# Predictions of a model fitted to DFT for possibly hypothetical materials (not calculations)

Calculations on Zn6NbS8 (space group Fm-3m) with ML-r2SCAN (remark: without LO-TO splitting) yield a top optical phonon of 347 cm⁻¹.
With ML-r2SCAN+rVV10 with HSE06 band edges, we obtain for trigonal ZrSe2 (0001)/orthorhombic Zn2SnO4 (010) [spinel (110)], lattice match 2 a valence offset (film less substrate) of 0.82 eV.
Calculations on an amorphous SiO2/HfO2 stack with an oxide layer whose cations are 75% phosphorus and 25% beryllium with ML-r2SCAN (remark: a learned potential made the glass; this method failed a lab check; the HfO2 is largely crystalline) yield a threshold shift of -0.312 V.
Calculations on non-crystalline 84.4HfO2–15.6Nb2O5 (mol%) with ML-r2SCAN with HSE06's shift (remark: a learned potential made the glass; this method failed a lab check) yield a predicted Tauc gap of 4.36 eV.
With ML-r2SCAN, we obtain for the (01-13) facet of Ge2 N9 Ti6 (space group P-3m1, no. 164) a surface energy of 1.33 J/m².
Calculations on NaLi3ZnCd3P4Se16 (space group I-4) with ML-r2SCAN yield a mean electron mass of 1.10 electron masses.
With ML-r2SCAN+rVV10, we obtain for zircon-type HfSiO4 (100) on a tetragonal Na2HgO2 (001) substrate, lattice match 2 (remark: this method failed a lab check) a work of separation of 0.59 J/m².
Calculations on Cd1 Nb5 O8 (space group P4/m, no. 83) with ML-r2SCAN yield a plasma frequency of 1.95 eV.
With ML-r2SCAN, we obtain for the (110) facet of As2 Mn1 Pb1 (space group I41md, no. 109) a work function of 4.36 eV.
With ML-r2SCAN+rVV10, we obtain for S1 Se4 Zn5 (space group P3m1, no. 156) a shear modulus of 30.1 GPa.
Calculations on monoclinic HfO2 (10-1) on a hexagonal YB2 (10-11) substrate, lattice match 4 with ML-r2SCAN+rVV10 (remark: this method failed a lab check) yield a work of separation of 2.12 J/m².
Calculations on non-crystalline Sb41Ta42Ge17 with ML-r2SCAN+rVV10 (remark: a learned potential made the glass) yield a density of 10.31 g/cm³.
With ML-r2SCAN+rVV10, we obtain for Ba4 O1 P2 S3 Sc2 (space group C2, no. 5) a shear modulus of 27.9 GPa.
Calculations on Im-3m Nb(110) on I4/mmm Ca2ZnN2(001), fit 3 with ML-r2SCAN+rVV10 with HSE06 band edges (remark: this method failed a lab check) yield an electron barrier of 0.63 eV.
With ML-r2SCAN, we obtain for CrSi2Ru4W (space group P-6m2) an energy of formation of -0.27 eV per atom.
Calculations on YRhAl (space group Pnma) with ML-r2SCAN yield a resistivity at 300 K of 40.5 μΩ cm.
Calculations on As1 Mg3 P1 (space group Pm-3m, no. 221) with ML-HSE06 yield an electronic permittivity of 9.1.
With ML-r2SCAN, we obtain for Cu1 La1 Mg1 O6 Os1 (space group P1, no. 1) a mean electron mass of 3.9 electron masses.
Calculations on a dilute Mo solute in 3C-Ag with ML-r2SCAN yield a heat of solution from its element of 2.63 eV.
Calculations on non-crystalline Ge0.8Y0.2O1.405N0.33 with ML-r2SCAN (remark: a learned potential made the glass) yield a formation energy of -2.07 eV/atom.
With ML-r2SCAN, we obtain for the (001) facet of Ni1 O4 V2 (space group I4/mmm, no. 139) a work function of 3.99 eV.
Calculations on the (010) facet of Ga3 In1 Mg1 (space group Cmcm, no. 63) with ML-r2SCAN yield a work function of 4.21 eV.
Calculations on C3 Sc1 W2 (space group P-6m2, no. 187) with ML-r2SCAN yield a plasma frequency of 3.63 eV.
With ML-HSE06, we obtain for non-crystalline 61.1SiO2–26.4La2O3–12.5Al2O3 (mol%) (remark: a learned potential made the glass) a predicted gap with tail states of 5.70 eV.